Surrogate-model predictions

According to ML-estimated r2SCAN+rVV10, tetragonal ThOSe (001) covered by oP10-CrB4 (101) (remark: this method failed a lab check: work of separation) has an ideal work of separation of 1.1 J/m^2.
According to ML-estimated r2SCAN+rVV10, cubic BAs (111)B covered by tetragonal Ti5Si4 (100) (remark: this method failed a lab check: work of separation) has an ideal work of separation of 2.9 J/m^2.
According to ML-estimated r2SCAN+rVV10, cubic Rb2TeCl6 (100) covered by rock-salt HgPo (100) (remark: this method failed a lab check: work of separation) has an ideal work of separation of 0.2 J/m^2.
At the ML-estimated r2SCAN+rVV10 level, NbO (110) (niobium monoxide type) with a Ta (110) overlayer (remark: this method has passed no lab check, and failed one on pairs that react) shows an ideal work of separation of 3.9 J/m^2.
At the ML-estimated r2SCAN+rVV10 level, tetragonal Hf2Ge (112) covered by α-V3S (101) shows an ideal work of separation of 3.2 J/m^2.
At the ML-estimated r2SCAN+rVV10 level, AlN (10−10) (wurtzite type) with a Zr (0001) overlayer (remark: this method failed its lab check) shows an ideal work of separation of 2.9 J/m^2.
According to ML-estimated r2SCAN+rVV10, bcc Ta (110) covered by hexagonal Be (0001) has an ideal work of separation of 4.4 J/m^2.
At the ML-estimated r2SCAN+rVV10 level, Ta2O5 (110) (B-type pentoxide type) with a Ni (001) overlayer (remark: this method failed a lab check: a work of adhesion's change between two substrates) shows an ideal work of separation of 1.5 J/m^2.
At the ML-estimated r2SCAN+rVV10 level, tetragonal FeGa3 (001) covered by cubic LuMg (110) (remark: this method failed a lab check: work of separation) shows an ideal work of separation of 2.8 J/m^2.
At the ML-estimated r2SCAN+rVV10 level, hexagonal Cr2AlC (0001) covered by hexagonal TaSi2 (0001) shows an ideal work of separation of 5.6 J/m^2.
At the ML-estimated r2SCAN+rVV10 level, WB (112) (α-MoB type) with a Re (0001) overlayer (remark: this method has passed no lab check, and failed one on pairs that react) shows an ideal work of separation of 5 J/m^2.
At the ML-estimated r2SCAN+rVV10 level, rhombohedral RbNdS2 (10-11) covered by orthorhombic AgCuS (010) shows an ideal work of separation of 0.5 J/m^2.
According to ML-estimated r2SCAN+rVV10, Ga2O3 (010) (β-gallia structure) with a CoAl (110) overlayer (remark: this method failed a lab check: a work of adhesion's change between two substrates) has an ideal work of separation of 2.6 J/m^2.
According to ML-estimated r2SCAN+rVV10, cubic Ir (100) covered by hexagonal Pt2Si3 (10-10) has an ideal work of separation of 4.4 J/m^2.
At the ML-estimated r2SCAN+rVV10 level, hexagonal MgTe (10-10) covered by cubic YZn (100) (remark: this method failed a lab check: work of separation) shows an ideal work of separation of 1.1 J/m^2.
According to ML-estimated r2SCAN+rVV10, P63/mmc Mo2GaC(0001) on I4/mmm TiAl3(112) has an ideal work of separation of 4.5 J/m^2.
At the ML-estimated r2SCAN+rVV10 level, fcc Pb (100) covered by L12 ThRh3 (100) shows an ideal work of separation of 2.9 J/m^2.
According to ML-estimated r2SCAN+rVV10, Ti-terminated Ti2SnC (0001) (211 MAX type) with a La (111) overlayer (remark: this method has passed no lab check, and failed one on pairs that react) has an ideal work of separation of 2.7 J/m^2.
At the ML-estimated r2SCAN+rVV10 level, Cmce CoGe2(110) on R-3m CaUO4(01-12) (remark: this method failed a lab check: work of separation) shows an ideal work of separation of 1.1 J/m^2.
At the ML-estimated r2SCAN+rVV10 level, TiSi2 (001) [Fddd] covered by fcc Th (100) shows an ideal work of separation of 2.8 J/m^2.
At the ML-estimated r2SCAN+rVV10 level, P63/mmc NiSb(10-10) on Imma BaAg2(121) shows an ideal work of separation of 1.5 J/m^2.
According to ML-estimated r2SCAN+rVV10, fcc Pb (111) covered by tetragonal Ti2N (111) has an ideal work of separation of 2.2 J/m^2.
At the ML-estimated r2SCAN+rVV10 level, NbN (110) (rock salt type) with a Li (110) overlayer (remark: this method has passed no lab check, and failed one on pairs that react) shows an ideal work of separation of 2.5 J/m^2.
According to ML-estimated r2SCAN+rVV10, rutile CoF2 (100) covered by orthorhombic Ca3SiO (100) has an ideal work of separation of 2 J/m^2.
According to ML-estimated r2SCAN+rVV10, orthorhombic NbB (111) covered by orthorhombic Cu3Sn (100) has an ideal work of separation of 3.2 J/m^2.
According to ML-estimated r2SCAN+rVV10, trigonal Sb2Te (0001) covered by tetragonal TiAl (101) has an ideal work of separation of 1.3 J/m^2.
At the ML-estimated r2SCAN+rVV10 level, rhombohedral AgScO2 (0001) covered by cubic ZrOS (110) shows an ideal work of separation of 1.1 J/m^2.
At the ML-estimated r2SCAN+rVV10 level, AlF3 (01−12) (rhombohedral trifluoride type) with an Ir (111) overlayer (remark: this method failed a lab check: a work of adhesion's change between two substrates) shows an ideal work of separation of 0.3 J/m^2.
According to ML-estimated r2SCAN+rVV10, hexagonal LaCu2 (0001) covered by orthorhombic VB (001) has an ideal work of separation of 3.9 J/m^2.
At the ML-estimated r2SCAN+rVV10 level, Pm-3m YAg(100) on Fm-3m Ag(110) shows an ideal work of separation of 2.5 J/m^2.
At the ML-estimated r2SCAN+rVV10 level, orthorhombic Rh2O3 (100) covered by bcc K (100) (remark: this method failed a lab check: work of separation) shows an ideal work of separation of 1.5 J/m^2.
At the ML-estimated r2SCAN+rVV10 level, I4/mcm W5Si3(100) on I41md TaP(001) shows an ideal work of separation of 4.6 J/m^2.